Predictions of a model fitted to DFT for real and hypothetical materials (not simulated directly):

1. Ca-In-Sn compound Ca₃In₂Sn₃ (Pnma), (114) facet: ML-DFT (r2SCAN) surface energy 0.61 J/m2
2. calcium lanthanum titanium oxide CaLa₂TiO₆ (P2₁/c), V_O, at the defect's most favorable μ limit: ML-r2SCAN with HSE06 band edges (remark: further charges may be stable) formation energy with Fermi level in mid gap -1.64 eV